According to ML-r²SCAN, Sn4MgLa5 [P4/mmm] has a smallest eigenvalue of the unscreened plasma frequency tensor of 1.39 eV.
According to ML-r²SCAN, Ta₂SnP [Cmcm, no. 63] has a ν of 0.314.
According to ML-r²SCAN, a neutral missing niobium atom in Nb₅C₆ [P6₃/mcm, no. 193] (Nb-rich) has an E_f (unrelaxed) of 6.2 eV.
According to ML-r²SCAN, PtPdAs [P2₁/c, no. 14] has a minimum reflectance of the dip of 49.8 %.